Machine-learning estimates, not calculations

Task: estimate the estimated r²SCAN+rVV10 result for hexagonal Ru (10-10) covered by hexagonal NbB2 (0001).
Answer: work of separation W_sep 6.1 J/m²